Estimates for ideal, clean interfaces

* CaS(100) (Fm-3m) on RuSb2(010) (Pnnm): ML-r²SCAN+rVV10 interface separation energy 0.38 J m⁻²
* Cmcm Ca3VN3(010) on P312 SrGeTeO6(0001): ML-r²SCAN+rVV10 interface separation energy 1.48 J m⁻²
* Ni2In3(0001) (P-3m1) on Al(111) (Fm-3m): ML-r²SCAN+rVV10 interface separation energy 1.67 J m⁻²
* P6222 TaGe2(10-10) on P4/nmm Ta2Se(001): ML-r²SCAN+rVV10 interface separation energy 1.08 J m⁻²